Values estimated by a neural network for materials that may not exist.

- KNaAl$_{2}$H$_{8}$ in #166: ML-r²SCAN m$_{e}$* 0.6 m₀
- Li$_{4}$CrTaO$_{6}$ in #1: ML-r²SCAN+U m$_{e}$* 2.7 m₀
- MnSn$_{2}$TaO$_{8}$ in #65: ML-r²SCAN+U m$_{e}$* 1.8 m₀
- In(SeO$_{3}$)F in #14: ML-r²SCAN m$_{e}$* 0.9 m₀
- YW$_{2}$SbO$_{9}$ in #15: ML-r²SCAN m$_{e}$* 3 m₀
- monoclinic MnNbOF5·4H2O in P21: ML-r²SCAN+U+rVV10 m$_{e}$* 18 m₀
- SrZnAsF in #129: ML-r²SCAN m$_{e}$* 0.25 m₀
- K$_{2}$LiAsO$_{4}$ in #61: ML-r²SCAN m$_{e}$* 0.5 m₀
- Cs$_{2}$SeI$_{6}$ in #225: ML-r²SCAN+rVV10 m$_{e}$* 0.3 m₀
- In$_{5}$As$_{3}$S$_{3}$ in #25: ML-r²SCAN m$_{e}$* 0.10 m₀
- NaLiTcBr$_{6}$ in #163: ML-r²SCAN+rVV10 m$_{e}$* 8 m₀
- RbLiTiTe$_{2}$Se$_{7}$ in #15: ML-r²SCAN+rVV10 m$_{e}$* 1.0 m₀
- Cd$_{2}$HfSnO$_{6}$ in #146: ML-r²SCAN+U m$_{e}$* 0.3 m₀
- V2SiWO10 in P21: ML-r²SCAN+U m$_{e}$* 2.5 m₀
- BiPtTiO$_{6}$ in #19: ML-r²SCAN m$_{e}$* 2.2 m₀
- AgMn$_{2}$PSe$_{4}$ in #121: ML-r²SCAN m$_{e}$* 1.0 m₀
- Na$_{2}$ZrI$_{6}$ in #148: ML-r²SCAN+rVV10 m$_{e}$* 2.5 m₀
- C16H14N2O3Cr2 in P-1: ML-r²SCAN+rVV10 m$_{e}$* 13 m₀
- ordered In$_{0.5}$Sc$_{0.5}$N in #33, carriers: electrons: ML-HSE06 with spin-orbit coupling where it matters, over all directions m$_{e}$* 0.3 m₀
- Ba$_{8}$Zr$_{3}$Ta$_{4}$O$_{24}$ in #166: ML-r²SCAN m$_{e}$* 1.2 m₀
- Ge$_{18}$F$_{10}$O$_{4}$ in #2: ML-r²SCAN+rVV10 m$_{e}$* 0.6 m₀
- magnesium fluorotitanate (MgTiF$_{6}$) in #148: ML-r²SCAN m$_{e}$* 27 m₀
- BaBi$_{3}$Fe$_{3}$HfSe$_{12}$ in #146: ML-r²SCAN+U m$_{e}$* 7 m₀
- double perovskite Sm$_{2}$NiMnO$_{6}$: ML-r²SCAN+U m$_{e}$* 1.8 m₀